These calculated values have been blurred a little, so none is exact

* monoclinic hafnium(IV) oxide in P2_1/c, Si-Sc pair (Si_Hf–Sc_Hf): approximate DFT-HSE06 (remark: the host may rearrange around Sc_Hf–Si_Hf(+1)) donor level (+/0) above E_v 0.39 eV
* α-Al2O3 in R-3c, F on O's site next to Ti on Al's site: approximate DFT-HSE06 E_bind (F_O⁺ + Ti_Al⁻ -> (F_O-Ti_Al)⁰, energy released on pairing) 1.05 eV